Surrogate-model predictions for possibly hypothetical materials:

ML-r²SCAN+rVV10 predicts that monoclinic KNa<sub>3</sub>Se<sub>2</sub> (C2/m) has a predicted bandgap energy of 2.53 eV.

ML-r²SCAN predicts that the (001) surface of BaOSi (P4/nmm) has a WF of 1.50 eV.